Estimates, from a fitted model

Columns: ML-estimated formation enthalpy [eV/atom]; ML-estimated T_m [kelvin]; ML-estimated volume per atom [Å³]; ML-estimated thermal conductivity [W/mK]
Er2Co2Sn2C2O11 | -2.1 1408 12.20 2.11
NaTbF4 | -4.0 1229 12.92 4.12
F6Br6 | -0.58 250 21.9 1.32
Li2H8SO4 | -1.2 516 9.25 1.78
LaNiAl5 | -0.50 1469 18.57 34.1
S2PSb | -0.24 697 25.0 1.50
CsV3S8 | -0.9 1116 23.7 1.39
Y1.17In0.83O3 | -3.1 2334 14.13 7.8